Estimated by a model fitted to DFT

Compound	Method	Remark	Work of separation [J/m²]
tetragonal CdAs₂(100) covered by hexagonal Zr₅Si₃(0001)	surrogate r²SCAN+rVV10	this method failed a lab check: work of separation	2.57
tetragonal Pd₄Se(100) covered by rutile-type RuO₂(101)	surrogate r²SCAN+rVV10	-	1.92
TiSi₂(010) [Cmcm] covered by cubic V₃Sn(100)	surrogate r²SCAN+rVV10	-	4.26
Pt3Sn(111) on KMgF3(110) (cubic perovskite structure)	surrogate r²SCAN+rVV10	this method failed a lab check: a work of adhesion's change between two substrates	0.46
cubic SiC₂N₄(111) covered by trigonal SnS₂(0001)	surrogate r²SCAN+rVV10	-	0.26
cubic ZnGa₂O₄(111) covered by cubic YB₆(111)	surrogate r²SCAN+rVV10	this method failed a lab check: work of separation	2.24
Sn(100) on RuO₂(101)	surrogate r²SCAN+rVV10	this method has passed no lab check, and failed one on pairs that react	1.47
MgCu2-type HfMo₂(110) covered by rhombohedral Y₂C(101̄4)	surrogate r²SCAN+rVV10	-	2.93
tetragonal SrS₂(100) covered by face-centered cubic Al(111)	surrogate r²SCAN+rVV10	this method failed a lab check: work of separation	1.19
orthorhombic K₂SO₄(100) covered by hexagonal Cd(0001)	surrogate r²SCAN+rVV10	this method failed a lab check: work of separation	0.29
orthorhombic VB(010) covered by rhombohedral PdCoO₂(011̄2)	surrogate r²SCAN+rVV10	-	4.13
sillenite-type Bi₁₂GeO₂₀(110) covered by cubic NiAl(110)	surrogate r²SCAN+rVV10	this method failed a lab check: work of separation	1.37
fluorite-type PtIn₂(111) covered by hexagonal Tm(0001)	surrogate r²SCAN+rVV10	-	2.81
I-42d CuPN2(101) on I-42m Cu2HgSiTe4(110)	surrogate r²SCAN+rVV10	-	1.04
Rh(111) on Ti-ended Ti2AlN(0001) (211 MAX structure)	surrogate r²SCAN+rVV10	this method has passed no lab check, and failed one on pairs that react	6.34
tetragonal MgF₂(100) covered by β-DyH₂(110)	surrogate r²SCAN+rVV10	this method failed a lab check: work of separation	0.73